Surrogate-model predictions for materials that may not exist (not calculations):

Calculations on amorphous Sb31Si34Se35 with ML-r2SCAN+rVV10 (remark: a learned potential made the glass) yield a formation energy relative to the pure elements of -0.07 eV atom⁻¹.
Calculations on YScPdAu (space group Amm2) with ML-r2SCAN yield a Drude plasma frequency of 3.83 eV.
Calculations on the (11-1) surface of LiVCl6 (space group C2/c) with ML-r2SCAN+rVV10 yield a valence band maximum below the vacuum level of 7.75 eV.
With ML-r2SCAN+rVV10, we obtain for Ba2 Ga2 Sb4 Sr1 (space group C2/m) (remark: without LO-TO splitting) a highest phonon wavenumber at q = 0 (without LO–TO splitting) of 206 cm^-1.
With ML-r2SCAN, we obtain for Ba1 F6 Ga1 (space group Fm-3m) a Drude plasma frequency of 0.77 eV.
With ML-r2SCAN+rVV10 with HSE06 band edges, we obtain for monolayer HfSe2 on NiAl(110) (remark: this method failed a lab check) an n-SBH of 0.24 eV.
With ML-r2SCAN+rVV10, we obtain for Cd1 S4 Tm2(0001) surface (space group P-3m1) (remark: 4f levels left out) a valence band maximum below the vacuum level of 6.85 eV.
Calculations on amorphous Ti25.1Al12.9O47.1N14.9 with ML-r2SCAN (remark: a learned potential made the glass) yield an energy of formation (E_form) of -2.42 eV atom⁻¹.
Calculations on Al1 Mn1 O6 Sc1 Y1 (space group P31m) with ML-r2SCAN yield a formation enthalpy of -3.28 eV atom⁻¹.
Calculations on fluorine substituting for oxygen in alpha-B6O (in the growth limit that most favours this defect) with ML-r2SCAN with HSE06 band edges (remark: further charges may be stable) yield a defect formation energy E^f for a mid-gap Fermi level of 1.86 eV.
With ML-HSE06, we obtain for NaSr7Sb3Te3 (space group R3) a predicted VBM–CBM gap of 2.03 eV.
With ML-r2SCAN+rVV10, we obtain for Ag1 S4 U1 Y1 (space group Imma) a predicted VBM–CBM gap of 0.50 eV.
Calculations on amorphous Y-B-Zr-O (cation ratio Y:B:Zr = 50:39:11) with ML-r2SCAN+rVV10 (remark: a learned potential made the glass) yield a formation energy relative to the pure elements of -3.41 eV atom⁻¹.
With ML-HSE06+SOC, we obtain for In0.125Ga0.875Sb/InP on InP(001) (remark: this method failed a lab check) a ΔEc (InP relative to In0.125Ga0.875Sb) of -0.43 eV.
Calculations on the (301) surface of LiCdBi (space group Pnma) with ML-r2SCAN+D4 yield a surface energy γ of 0.42 J/m².
With ML-r2SCAN, we obtain for Hf2 Se4 Zn1(100) surface (space group Fd-3m) a surface energy γ of 0.48 J/m².
With ML-HSE06, we obtain for a tellurium-on-magnesium antisite defect in Hg1 Mg1 Te2 (space group Pmn2_1) (remark: further charges may be stable) a transition level ε(+/0) measured from the VBM of 0.41 eV.
Calculations on Hf1 O16 Ti7(011) surface (space group P1) with ML-r2SCAN yield a surface energy γ of 1.10 J/m².
Calculations on amorphous Ti43Si41Sr16 oxide with ML-HSE06 (remark: a learned potential made the glass) yield a predicted Eg (with band tails) of 4.47 eV.
With ML-r2SCAN, we obtain for VMnNiIr (space group Pmmm) an electrical resistivity at 300 K of 15.6 μΩ-cm.
Calculations on PdCd3 (space group Pm-3m) with ML-r2SCAN yield a predicted VBM–CBM gap of 0.00 eV.
Calculations on Ge5 Te4 (space group P3m1) with ML-r2SCAN+rVV10 yield a formation enthalpy of 0.01 eV atom⁻¹.
With ML-r2SCAN, we obtain for Cu1 O2 Sr1(201) surface (space group Cmmm) (from the bulk band edges) a valence band maximum below the vacuum level of 4.25 eV.
Calculations on Eu9HoGa7Au6 (space group R-3c) with ML-r2SCAN yield an electrical resistivity at 300 K of 106 μΩ-cm.
With ML-r2SCAN+rVV10, we obtain for Cmcm ZrSi2(010) on I-4 Cu2ZnSnSe4(001), fit 2 (remark: this method failed a lab check) a work of separation per unit area of 2.25 J/m².
With ML-r2SCAN, we obtain for Al1 Bi1 In2 (space group P4/mmm) a Drude plasma frequency of 8.17 eV.
With ML-r2SCAN, we obtain for Ag1 Nd2 O6 Ru1 (space group P2_1/c) (for T = 300 K) a monoisotopic lattice thermal conductivity of 2.20 W/mK.
Calculations on the (211) surface of TiFeZn4 (space group P4/mbm) with ML-r2SCAN yield a work function of 4.25 eV.
Calculations on Nd on Ca's site in CaS (space group Fm-3m) with ML-r2SCAN+rVV10 with HSE06 band edges (remark: further charges may be stable; 4f levels left out) yield a transition level ε(+/0) measured from the VBM of 3.30 eV.
Calculations on Cu2 Ga1 Te4 (space group P-3m1) with ML-r2SCAN+rVV10 (remark: without LO-TO splitting) yield a highest phonon wavenumber at q = 0 (without LO–TO splitting) of 212 cm^-1.
Calculations on a lithium-on-titanium antisite defect in Li14 O14 Pb3 Ti2 (space group Immm) (in the growth limit that most favours this defect) with ML-r2SCAN with HSE06 band edges (remark: further charges may be stable) yield a defect formation energy E^f for a mid-gap Fermi level of 0.04 eV.
With ML-r2SCAN+rVV10 with HSE06 band edges, we obtain for the LuPO4(100)/Ga2AsP(112) [zincblende (110)] interface a ΔEv (LuPO4 relative to Ga2AsP) of -3.94 eV.